crystal; symmetry; theory; E_vac − EF [eV]
Pd9P2(001) surface; Pnma; ML-r2SCAN meta-GGA; 4.79